monoclinic Pd2O3 [C2/m] / ML-HSE06 hybrid DFT / predicted energy gap: 0.54 eV
Fe2MoO6 [I-42m] / ML-HSE06 hybrid DFT / predicted energy gap: 3.35 eV
SrGdAgSe2S [Cmcm] / ML-G0W0 with spin-orbit coupling / predicted energy gap: 2.54 eV
cubic Cs4MgF6 [P-43m] / ML-HSE06 hybrid DFT / predicted energy gap: 7.56 eV
orthorhombic RhAu6Sn [Amm2] / ML-HSE06 hybrid DFT / predicted energy gap: 0.00 eV
rhombohedral MgHfY2O6 [R-3] / ML-HSE06 hybrid DFT / predicted energy gap: 6.38 eV
monoclinic Li2W5S12 [P2] / ML-HSE06 hybrid DFT / predicted energy gap: 1.98 eV
monoclinic FrNaMnBr4 [P21/m] / ML-HSE06 hybrid DFT / predicted energy gap: 4.61 eV
rhombohedral Zr2TiC6N12 [R-3] / ML-HSE06 hybrid DFT / predicted energy gap: 3.01 eV
monoclinic BiZr31O64 [Cm] / ML-HSE06 hybrid DFT / predicted energy gap: 2.12 eV
monoclinic UO2Cl2·H2O [P21/m] / ML-evGW0 / predicted energy gap: 5.57 eV
trigonal Pu4Al12Br15Cl5F16 [P3m1] / ML-HSE06 hybrid DFT / predicted energy gap: 1.79 eV